Estimates for ideal, clean interfaces

Task: estimate the estimated r²SCAN+rVV10 result for Fd-3m LaPt2(110) on P42/mnm TaO2(100).
Answer: work of separation 1.81 J/m²

Q: What does estimated r²SCAN+rVV10 give for Al(001) in contact with ZnGa₂O₄(001) (remark: this method failed a lab check: a work of adhesion's change between two substrates)?
A: The work of separation is 1.46 J/m².

Q: What does estimated r²SCAN+rVV10 give for Fm-3m Ac(100) on P6/mmm ScB2(0001)?
A: The work of separation is 3.79 J/m².

Q: What does estimated r²SCAN+rVV10 give for ScAl₃(100) with a HfTe₃(001) overlayer?
A: The work of separation is 1.03 J/m².

Q: What does estimated r²SCAN+rVV10 give for CuGaO₂(112̄0) with a KCl(100) overlayer?
A: The work of separation is 0.44 J/m².

Task: estimate the estimated r²SCAN+rVV10 result for R-3m Sb2Te2Se(0001) on F-43m ZnTe(111)A.
Answer: work of separation 0.32 J/m²

Task: estimate the estimated r²SCAN+rVV10 result for YbHg(111) with a ZrB₁₂(111) overlayer.
Answer: work of separation 3 J/m²

Task: estimate the estimated r²SCAN+rVV10 result for AgGaS₂(103) with a WC(112̄0) overlayer (remark: this method failed a lab check: work of separation).
Answer: work of separation 2.6 J/m²

Q: What does estimated r²SCAN+rVV10 give for Ag₂BaS₂(0001) with a HoS(100) overlayer (remark: this method failed a lab check: work of separation)?
A: The work of separation is 1.16 J/m².

Task: estimate the estimated r²SCAN+rVV10 result for NbSi₂(0001) with an YGa₂(112̄0) overlayer.
Answer: work of separation 2.89 J/m²

Q: What does estimated r²SCAN+rVV10 give for Fm-3m Ni(100) on P63/mmc MoTe2(0001) (remark: this method failed a lab check: work of separation)?
A: The work of separation is 1.69 J/m².

Task: estimate the estimated r²SCAN+rVV10 result for SrGa₄O₇(001) with a MoB₂(101̄1) overlayer (remark: this method failed a lab check: work of separation).
Answer: work of separation 2.42 J/m²

Task: estimate the estimated r²SCAN+rVV10 result for PdHg(101) with a TaC(100) overlayer.
Answer: work of separation 2.01 J/m²

Q: What does estimated r²SCAN+rVV10 give for ZrTe₅(010) with a NiAs(101̄1) overlayer?
A: The work of separation is 0.68 J/m².

Q: What does estimated r²SCAN+rVV10 give for TaN(101̄0) [P6̄m2] with a MgPd(100) overlayer?
A: The work of separation is 2.21 J/m².

Task: estimate the estimated r²SCAN+rVV10 result for P63/mmc Ru(0001) on Cmc21 K2S3(010) (remark: this method failed a lab check: work of separation).
Answer: work of separation 2.72 J/m²

Q: What does estimated r²SCAN+rVV10 give for NaI(100) with a PtO₂(100) overlayer?
A: The work of separation is 0.91 J/m².

Q: What does estimated r²SCAN+rVV10 give for La₂O₂Se(0001) with a Ni₃Ge(100) overlayer (remark: this method failed a lab check: work of separation)?
A: The work of separation is 1.75 J/m².

Q: What does estimated r²SCAN+rVV10 give for TaON(100) with a HfSiS(001) overlayer (remark: this method failed a lab check: work of separation)?
A: The work of separation is 1.51 J/m².

Task: estimate the estimated r²SCAN+rVV10 result for NiS(112̄0) with a Ti₅Se₄(100) overlayer.
Answer: work of separation 1.52 J/m²

Q: What does estimated r²SCAN+rVV10 give for YPtSb(110) with a SrF₂(110) overlayer?
A: The work of separation is 0.76 J/m².

Q: What does estimated r²SCAN+rVV10 give for AlPO₄(0001) with a Ti₂O₃(0001) overlayer (remark: this method failed a lab check: work of separation)?
A: The work of separation is 2.74 J/m².

Q: What does estimated r²SCAN+rVV10 give for Nb₃Si(110) with a Nb₃Te(110) overlayer?
A: The work of separation is 4.78 J/m².

Task: estimate the estimated r²SCAN+rVV10 result for In(101) in contact with PtSi(011) (remark: this method has passed no lab check, and failed one on pairs that react).
Answer: work of separation 1.61 J/m²

Q: What does estimated r²SCAN+rVV10 give for I-42d CuInS2(110) on R-3m KLaO2(10-14)?
A: The work of separation is 0.75 J/m².

Q: What does estimated r²SCAN+rVV10 give for SrMg(100) with a ZrTe₃(001) overlayer?
A: The work of separation is 1.55 J/m².

Q: What does estimated r²SCAN+rVV10 give for LaB₆(111) with a SrSn(001) overlayer?
A: The work of separation is 0.98 J/m².

Task: estimate the estimated r²SCAN+rVV10 result for ThN(100) with a Ni₂Ge(101) overlayer.
Answer: work of separation 2.75 J/m²

Task: estimate the estimated r²SCAN+rVV10 result for ZnTe(110) with a SrCl₂(111) overlayer.
Answer: work of separation 0.26 J/m²

Q: What does estimated r²SCAN+rVV10 give for P63mc CdSe(11-20) on F-43m BeSe(100)?
A: The work of separation is 0.92 J/m².

Q: What does estimated r²SCAN+rVV10 give for TeO₃(0001) with a MoSe₂(0001) overlayer?
A: The work of separation is 0.58 J/m².

Task: estimate the estimated r²SCAN+rVV10 result for Ce(111) on TaN-ended TaN(0001) (ε-TaN structure) (remark: this method has passed no lab check, and failed one on pairs that react).
Answer: work of separation 3.71 J/m²